formula & space group & method & result \\
\hline
P-3m1 TiTe2(0001) on Cmcm ScSi(001), fit 3 & - & ML-r²SCAN+rVV10 & work function difference (TiTe2 minus ScSi) 1.37 eV \\
AsPSr2Zn & Pmmn, no. 59 & ML-r²SCAN+rVV10 & phonon free energy Fph(298 K) -34 meV atom⁻¹ \\